Q: What does ML-r²SCAN+rVV10 with HSE06 band edges give for the orthorhombic SrCaSi(100)/rhombohedral Ba3V2O8(01-12) heterojunction?
A: The valence band lineup (SrCaSi measured from Ba3V2O8) is 4.75 eV.